At the ML-DFT-r2SCAN level, Mn6CoSn (P4/mmm) shows a figure of merit ρλ along the optimal transport axis of 14.8 ×10⁻¹⁶ Ω m².
According to ML-DFT-r2SCAN, MnO(NO4) (P-1) (at T = 300 K) has a median free path ℓ of the phonons that carry heat of 9.5 nm.
According to ML-DFT-r2SCAN, Na3NpF8 (I4/mmm) has a density of 4.78 g/cm^3.
According to ML-r2SCAN+U, Na2CaPtO4 (I-42m) has a density of states effective mass of holes of 4.2 m₀.
At the ML-DFT-r2SCAN level, Cu5Ge2S7 (C2) shows an absolute DOS spin polarization at EF of 26.1 %.
At the ML-r2SCAN+U+rVV10 level, Cs4MnSbBr12 (P4/mmm) shows a mn* parallel to the (001) plane of 0.95 m₀.
At the ML-DFT-r2SCAN level, ScTiCuNi9Sb4 (C2) shows an elastic stiffness constant C66 of 53.9 GPa.
According to ML-DFT-r2SCAN, GdZrCo2P2 (P63/mmc) has a minimum unscreened plasma energy over polarizations of 2.42 eV.
At the ML-r2SCAN shifted to the HSE06 gap with spin–orbit coupling level, YBiO2S (P21/m) shows a predicted absorption onset relative to the band gap of 0.422 eV.
According to ML-DFT-r2SCAN, Ra2ZnWO6 (P31m) has a predicted minimum direct energy gap of 3.49 eV.
According to ML-r2SCAN+U, V2O2(PO4)(P2O7) (Cm) has a universal anisotropic index of 1.66.
At the ML-DFT-r2SCAN level, TiRu3Ge2 (P-3m1) shows a solar absorptance at zero transmittance of 49.1 %.
According to ML-DFT-r2SCAN, Sc4Pt2NiGa (R-3m) has a reflectance at 650 nm of 44.8 %.
According to ML-DFT-r2SCAN, Sc2HfGaC (P4/mmm) has an elastic stiffness constant C13 of 45 GPa.
At the ML-r2SCAN+rVV10 level, H15C24Br2N12Cl (Cc) shows an E(VB) − E(VB−1) of 0.009 eV.
At the ML-DFT-r2SCAN level, Fe3Y2Au4 (C2/m) shows a d ln M/d ln V of 0.52.